These calculated values have been blurred a little, so none is exact

| compound | symmetry | case | functional | remark | result |
|---|---|---|---|---|---|
| alpha-gallium nitride | - | complex formed by a boron atom occupying a gallium lattice site and a beryllium atom occupying a gallium lattice site | approximate HSE | - | E$_{bind}$ (B$_{Ga}$ (q = 0) + Be$_{Ga}$ (q = -1) ⇌ (B$_{Ga}$–Be$_{Ga}$) (q = -1), energy released on pairing) 0.22 eV |
| garnet YAG | - | sulfur diffusing interstitially, 2+ charge state | approximate r²SCAN | - | 3D migration energy barrier E$_m$ 1.18 eV |
| monoclinic hafnia | P2$_1$/c, No. 14 | complex formed by an indium atom occupying a hafnium lattice site and a strontium atom occupying a hafnium lattice site | approximate HSE | the host may rearrange around In_Hf–Sr_Hf(0); the host may rearrange around Sr_Hf(0) | E$_{bind}$ (neutral pair from neutral constituents, energy released on pairing) 0.43 eV |
| GeO2 | P3121 | H migration by the interstitial mechanism, α-quartz, charge +1 | approximate r²SCAN | - | 3D migration energy barrier E$_m$ 0.19 eV |
| 4H-silicon carbide | P6$_3$mc, No. 186 | complex formed by a scandium atom occupying a silicon lattice site and a titanium atom occupying a silicon lattice site | approximate HSE | - | acceptor level (0/-1) above E$_v$ 0.74 eV |
| diamond cubic silicon | - | gold–vacancy pair | approximate HSE | - | E$_{bind}$ (neutral pair from neutral constituents, energy released on pairing) 3.08 eV |
| ordered Hf$_{0.5}$Zr$_{0.5}$O$_2$ | Pc, No. 7 | complex formed by an aluminum atom occupying a zirconium lattice site and a silicon atom occupying a hafnium lattice site, atomically ordered alloy | approximate HSE | - | acceptor level (0/-1) above E$_v$ 1.14 eV |
| α-tin monoxide | P4/nmm, No. 129 | oxygen–tin divacancy | approximate HSE | - | E$_{bind}$ (neutral pair from neutral constituents, energy released on pairing) 2.67 eV |
| bixbyite indium(III) oxide | Ia-3, No. 206 | complex formed by a carbon atom occupying an oxygen lattice site and a tin atom occupying an indium lattice site | approximate HSE | C_O–Sn_In(+7) has rearranged away from the named sites; C_O–Sn_In(+7) may not be converged; C_O–Sn_In(+5) may not be converged | transition level (+7/+5) above E$_v$ 0.39 eV |
| cubic indium phosphide | F-43m, No. 216 | complex formed by an oxygen atom occupying a phosphorus lattice site and an indium vacancy | approximate HSE | O_P–v_In can rearrange into a lower defect; v_In can rearrange into a lower defect | E$_{bind}$ (O$_{P}$ (q = +1) + V$_{In}$ (q = -1) ⇌ (O$_{P}$–V$_{In}$) (q = 0), energy released on pairing) 1.73 eV |
| baddeleyite (zirconium dioxide) | - | complex formed by a chlorine atom occupying an oxygen lattice site and a nitrogen atom occupying an oxygen lattice site | approximate HSE | Cl_O–N_O(+6) may not be converged; Cl_O–N_O(+5) may not be converged | transition level (+6/+5) above E$_v$ 0.7 eV |
| SnO2 | P42/mnm | Cr migration by the interstitial mechanism, rutile, charge +3, unpaired electrons: 3 | approximate r²SCAN | By the program's test, r2SCAN's top is a crossing of two electronic states, and not a smooth saddle | migration energy along [0 0 1] 2.05 eV |